Estimated by a model fitted to DFT

B (01-12)/K2SnCl6 (100) stack by estimated r2SCAN+rVV10 -> interfacial work of separation 0.54 J m-2
Mn2Au (110)/Ta (110) stack by estimated r2SCAN+rVV10 -> interfacial work of separation 3.87 J m-2
CrB (010)/MgGeO3 (110) stack by estimated r2SCAN+rVV10 (remark: this method failed a lab check: work of separation) -> interfacial work of separation 1.53 J m-2
V3Si (111)/Nd2O3 (0001) stack by estimated r2SCAN+rVV10 (remark: this method failed a lab check: work of separation) -> interfacial work of separation 2.7 J m-2
Cmce Ga(001) on P21/m In6S7(001) by estimated r2SCAN+rVV10 (remark: this method failed a lab check: work of separation) -> interfacial work of separation 0.77 J m-2
Ag (100)/TiS3 (001) stack by estimated r2SCAN+rVV10 (remark: this method failed a lab check: work of separation) -> interfacial work of separation 0.83 J m-2
cubic TaN (100)/Ca4Sb2O (001) stack by estimated r2SCAN+rVV10 (remark: this method failed a lab check: work of separation) -> interfacial work of separation 0.96 J m-2
Y2C (0001)/NdGa2 (0001) stack by estimated r2SCAN+rVV10 -> interfacial work of separation 2.49 J m-2
RuAl(110) on MgO(001) (rock salt structure) by estimated r2SCAN+rVV10 (remark: this method failed a lab check: a work of adhesion's change between two substrates) -> interfacial work of separation 0.95 J m-2
R-3m Y2C(10-14) on R-3c NdAlO3(01-12) by estimated r2SCAN+rVV10 (remark: this method failed a lab check: work of separation) -> interfacial work of separation 1.62 J m-2
Pm-3m LaZn(110) on R-3m Sb2Te3(0001) by estimated r2SCAN+rVV10 (remark: this method failed a lab check: work of separation) -> interfacial work of separation 1.7 J m-2
RbLuSe2 (10-11)/RbDyS2 (10-11) stack by estimated r2SCAN+rVV10 -> interfacial work of separation 0.65 J m-2
FeAl6 (100)/FeSi (110) stack by estimated r2SCAN+rVV10 (remark: this method failed a lab check: work of separation) -> interfacial work of separation 3.52 J m-2
bcc W (110)/orthorhombic CsPbBr3 (010) stack by estimated r2SCAN+rVV10 (remark: this method failed a lab check: work of separation) -> interfacial work of separation 1.26 J m-2
P63/mmc Ti2AlN(0001) on Cmcm ZrSi2(001) by estimated r2SCAN+rVV10 -> interfacial work of separation 3.82 J m-2
Pnma BiCuS2(001) on C2221 BaNb2O6(001) by estimated r2SCAN+rVV10 -> interfacial work of separation 0.99 J m-2
SrO (100)/SiC (110) (F-43m) stack by estimated r2SCAN+rVV10 -> interfacial work of separation 1.21 J m-2
Ta2B (211)/YMg (100) stack by estimated r2SCAN+rVV10 -> interfacial work of separation 3.06 J m-2
BaTe2 (112)/BeTe (110) stack by estimated r2SCAN+rVV10 -> interfacial work of separation 0.46 J m-2
Ti6Ge5 (110)/TaN (10-10) (P-6m2) stack by estimated r2SCAN+rVV10 -> interfacial work of separation 2.44 J m-2
I4/mmm Pt2Si(112) on P6/mmm TiB2(10-12) by estimated r2SCAN+rVV10 -> interfacial work of separation 3.63 J m-2
Pt3Te4 (0001)/Ac2O3 (01-11) stack by estimated r2SCAN+rVV10 (remark: this method failed a lab check: work of separation) -> interfacial work of separation 1 J m-2
PtAs2 (100)/Ba2BiSbO6 (01-12) stack by estimated r2SCAN+rVV10 -> interfacial work of separation 1.06 J m-2
Sc (0001)/rhombohedral trifluoride-structured AlF3 (01−12) interface by estimated r2SCAN+rVV10 (remark: this method failed a lab check: a work of adhesion's change between two substrates) -> interfacial work of separation 1.39 J m-2